Surrogate-model predictions

| Compound | Space group | System | Functional | Remark | Result |
|---|---|---|---|---|---|
| monoclinic HfO2 | P21/c | Cd on Hf's site next to interstitial Fe | ML-HSE06 | shallow levels aren't counted | transition level above valence band (+2/+1) 1.21 eV |
| orthorhombic Si2N2O | #36 | Ge on the Si site neighboring a Si monovacancy | surrogate HSE06 | shallow levels aren't counted | transition level above valence band (-3/-4) 4.4 eV |
| AlN | - | W on the Al site neighboring Zn on the Al site | ML-HSE06 | shallow levels aren't counted | transition level above valence band (+2/+1) 2.09 eV |
| GaN | - | Be interstitial defect neighboring a N interstitial | ML-HSE06 | shallow levels aren't counted | transition level above valence band (+3/+2) 0.14 eV |
| 2H-MoS2 | - | Ti on the Mo site neighboring W on the Mo site | ML-predicted HSE06 | shallow levels aren't counted | transition level above valence band (0/-1) 0.15 eV |
| theta-Al2O3 | - | Hf on the Al site neighboring a Cu interstitial defect | estimated HSE06 | shallow levels aren't counted | transition level above valence band (+2/0) 4.8 eV |
| beta-Si3N4 | #176 | C on the N site neighboring Y on the Si site | ML-predicted HSE06 | shallow levels aren't counted | transition level above valence band (+1/0) 0.75 eV |
| cuprite (Cu2O) | - | As on the O site neighboring Ti on the Cu site | estimated HSE06 | shallow levels aren't counted | transition level above valence band (+1/0) 0.34 eV |